Surrogate-model predictions (not simulated directly).

With ML-r²SCAN, we obtain for the Na₂Bi(SO₄)₂·2H₂O(1 0 0) surface [P2₁/c] (from the bulk band edges) an ionisation energy of 6.7 eV.
With ML-r²SCAN, we obtain for the hafnium germanate(1 0 1) surface [I4₁/amd] (from the bulk band edges) an ionisation energy of 6.7 eV.
Calculations on the (100) surface of SiS2 [P21/c] (from the bulk band edges) with ML-HSE06 yield an ionisation energy of 7.3 eV.
Calculations on the SrMg(TiO₃)₂(1 1 2) surface [P1̄] (from the bulk band edges) with ML-HSE06 yield an ionisation energy of 7.8 eV.
With ML-r²SCAN, we obtain for the (21-2) surface of SrCuReOSe2 [P21/m] (from the bulk band edges) an ionisation energy of 4.2 eV.
With ML-r²SCAN, we obtain for the zinc sulfide(112̄4) surface [P6₃mc] (from the bulk band edges) an ionisation energy of 6.5 eV.
With ML-HSE06, we obtain for the (201) surface of Fr2HgSe2 [Pbam] (from the bulk band edges) an ionisation energy of 4.5 eV.
With ML-HSE06, we obtain for the K₂Nb₆VCl₁₈(022̄1) surface [R3̄] (from the bulk band edges) an ionisation energy of 5.0 eV.
With ML-HSE06, we obtain for the SrCrReO₆(112̄0) surface [P312] (from the bulk band edges) an ionisation energy of 7.0 eV.
With ML-HSE06, we obtain for the LiZnGa₃As₄(0 1 2) surface [P1̄] (from the bulk band edges) an ionisation energy of 4.8 eV.
With ML-r²SCAN, we obtain for the (20-1) surface of Ba3Ga2N4 [C2/c] (from the bulk band edges) an ionisation energy of 2.0 eV.
With ML-r2SCAN+U, we obtain for the MgGeCoF₆(101̄2) surface [P3̄1c] (from the bulk band edges) an ionisation energy of 7.0 eV.
With ML-r²SCAN, we obtain for the (10-1) surface of Mg6OS5 [C2/m] (from the bulk band edges) an ionisation energy of 5.4 eV.
With ML-r2SCAN+rVV10, we obtain for the (1 0 0) face of cesium hexachlorobismuthate(III) [C2/c] (from the bulk band edges) an ionisation energy of 5.9 eV.
Calculations on the KSc₂CuS₄(1 3 0) surface [Cmcm] (from the bulk band edges) with ML-r²SCAN yield an ionisation energy of 4.3 eV.
Calculations on the (010) surface of Mg2SnO4 [Pnma] (from the bulk band edges) with ML-HSE06 yield an ionisation energy of 7.8 eV.
Calculations on the SrCaSO(1 0 1̄) surface [P2₁/c] (from the bulk band edges) with ML-HSE06 yield an ionisation energy of 4.9 eV.
With ML-r²SCAN, we obtain for the SiGeH₂O₃(0 0 1) surface [P2₁2₁2] (from the bulk band edges) an ionisation energy of 7.6 eV.
Calculations on the CuPbF₆(0001) surface [R3̄] (from the bulk band edges) with ML-r²SCAN yield an ionisation energy of 8.8 eV.
With ML-r²SCAN, we obtain for the Y₂HfSeSN₂(0 0 1) surface [P2₁/m] (from the bulk band edges) an ionisation energy of 6.2 eV.
With ML-r²SCAN, we obtain for the RbZnBe₃F₉(0 1 1̄) surface [P1] (from the bulk band edges) an ionisation energy of 9.5 eV.
With ML-r²SCAN, we obtain for the Ca₃W₂O₉(101̄1) surface [R3̄c] (from the bulk band edges) an ionisation energy of 7.4 eV.
With ML-r²SCAN, we obtain for the Bi₃YO₆(213̄4) surface [R3̄] (from the bulk band edges) an ionisation energy of 4.8 eV.
Calculations on the (111) surface of CaCdCl4 [P2/m] (from the bulk band edges) with ML-HSE06 yield an ionisation energy of 8.5 eV.
Calculations on the (010) surface of LaNbO4 [Pnna] (from the bulk band edges) with ML-HSE06 yield an ionisation energy of 6.7 eV.
Calculations on the (011) surface of FeTe2 [Pnnm] (from the bulk band edges) with ML-r²SCAN yield an ionisation energy of 4.6 eV.
With ML-HSE06, we obtain for the BaSiAs₂(1 1 0) surface [I4̄2d] (from the bulk band edges) an ionisation energy of 3.8 eV.
With ML-r2SCAN+rVV10, we obtain for the (011) surface of Li6H4O [Cmcm] (from the bulk band edges) an ionisation energy of 4.6 eV.
Calculations on the K₂RuF₆(1 1 1̄) surface [C2/m] (from the bulk band edges) with ML-r2SCAN+rVV10 yield an ionisation energy of 5.5 eV.
Calculations on the Cu₂Sn₂Bi₂Pb₂O₁₃(1 1̄ 0) surface [P1̄] (from the bulk band edges) with ML-HSE06 yield an ionisation energy of 6.9 eV.
With ML-HSE06, we obtain for the (100) surface of Ca2TlN2H [Pnma] (from the bulk band edges) an ionisation energy of 3.8 eV.
With ML-HSE06, we obtain for the BiTaO₃(1 1 0) surface [C2/m] (from the bulk band edges) an ionisation energy of 4.5 eV.